Output of a DFT surrogate for materials that may not exist (not calculations).

When Ag4RhIr2 [R-3m, #166] is calculated with ML-r2SCAN meta-GGA, the single-crystal elastic constant C11 is 294 GPa. We ran ML-r2SCAN meta-GGA on YGaSi2 [Cmcm, #63] and found that its magnetization M is 0.000 μB per atom. When AlBiSe3 [C2/m, #12] is calculated with ML-r2SCAN+rVV10, the vibrational free energy at 298 K is -41 meV per atom. When Rb2Ca3Si3O10 [C2/c] (at 300 K) is calculated with ML-r2SCAN meta-GGA, the lattice contribution to the thermal diffusivity is 0.96 mm²/s. When TiRuO4 [Pc] is calculated with ML-r2SCAN meta-GGA, the largest spin magnetic moment in an atom-centered sphere is 0.96 μ_B. We ran ML-r2SCAN+rVV10 on La2Ta2Te7 [Imm2] and found that its density of states at the Fermi level with spin-orbit coupling is 0.298 per eV per atom. We ran ML-r2SCAN+rVV10 on the Sc (0001)/BaO-terminated BaZrO3 (001) (cubic perovskite structure) interface (remark: this method failed a lab check) and found that its wetting angle θ is 97 degrees. When YZr14W [Amm2, #38] is calculated with ML-r2SCAN meta-GGA, the mean atomic volume is 23.2 A^3/atom. We ran ML-r2SCAN + spin-orbit coupling on GaSi3SbTeO12 [P-31c, #163] and found that its α (VB spin splitting) is 0.0000 eV Å. When La2Ni4CaP3 [P-4m2] is calculated with ML-r2SCAN meta-GGA, the Im ε_inter at ħω = 1.25 eV is 18.5. We ran ML-r2SCAN+rVV10 on Sc2InTe [P6_3/mmc, #194] and found that its N(EF) is 0.600 per eV per atom. When CaHo2Al6 [P6/mmm] is calculated with ML-r2SCAN meta-GGA, the single-crystal elastic constant C44 is 68.6 GPa. We ran ML-r2SCAN meta-GGA on CsGa(SeO4)2 [C2/m, #12] and found that its spin-orbit-corrected formation energy per atom is -1.24 eV atom⁻¹. We ran ML-r2SCAN meta-GGA on Rb2NaAlO3 [C2/m, #12] and found that its predicted direct band gap deformation potential ∂Eg,dir/∂ln V is -5.94 eV. We ran ML-r2SCAN with HSE06 band edges on O on F's site in LiSbF6 [R-3] (in the growth that favours it most) (remark: further charges may be stable) and found that its ΔEf(q = +2) with the Fermi energy at the VBM is -0.85 eV. When Y12Hf3SiTe6Se2 [R3m, #160] is calculated with ML-r2SCAN+rVV10, the maximum plasma frequency is 1.80 eV. We ran ML-HSE06 hybrid DFT on C10H18P2Sn [C2/c, #15] and found that its predicted smallest direct gap including spin–orbit coupling (SOC) is 3.16 eV. We ran ML-r2SCAN+rVV10 on Y3Sb2As [I4/mmm, #139] and found that its average interband contribution to Im(ε) in the 800–2500 nm range is 8.4. When a NiSi/AlN (10-10) stack is calculated with ML-r2SCAN with HSE06 band edges (remark: this method failed a lab check), the barrier height ΦBp is 3.16 eV. When RaBiO2F [P2_1/m, #11] is calculated with ML-r2SCAN meta-GGA, the universal anisotropy index A^U is 2.59. We ran ML-r2SCAN meta-GGA on Ca13Co2 [P-1] and found that its single-crystal elastic constant C13 is 11 GPa. We ran ML-r2SCAN + spin-orbit coupling on SrZn2PN [Cmcm, #63] and found that its valence-band spin splitting is 0.00 meV. We ran ML-r2SCAN meta-GGA on FeCoHfB glass (atomic ratio Fe:Co:Hf:B = 59:19:13:9) (remark: a learned potential made the glass) and found that its mean number of nearest neighbours is 12.3. When KCe2P3C2N10 [P-1] is calculated with ML-r2SCAN meta-GGA, the largest gap in the phonon spectrum is 546 cm^-1. When LiNdAs2O7 [C2, #5] is calculated with ML-r2SCAN shifted to the HSE06 gap, the long-wavelength birefringence is 0.035. We ran ML-r2SCAN meta-GGA on Cs2Rb6CuIn11 [R-3c, #167] and found that its cohesive energy of the solid is 2.02 eV atom⁻¹. When Cd4O2SeS [I-42m, #121] is calculated with ML-r2SCAN+rVV10, the single-crystal elastic constant C44 is 25.1 GPa. When Sc6As3Pd16Rh8 [P2/m] is calculated with ML-r2SCAN meta-GGA, the maximum plasma frequency is 3.57 eV. We ran ML-r2SCAN meta-GGA on K3LiBe2F8 [P-3m1] (at 300 K) and found that its wave-like tunneling share of κL in percent is 35.6. When Fe4Cu12PdPt3W12 [R-3m, #166] is calculated with ML-r2SCAN meta-GGA, the ratio of absorption cross-section to particle volume for a small sphere suspended in water at wavelengths of 700 to 1350 nm is 3.36 μm²/μm³. When SrLaRaS3 [P2_1/m, #11] is calculated with ML-r2SCAN+rVV10, the spin-orbit-corrected formation energy per atom is -2.29 eV atom⁻¹. When MnCr2TaO8 [Cmmm, #65] is calculated with ML-r2SCAN meta-GGA, the magnetisation μ0M is 0.488 T.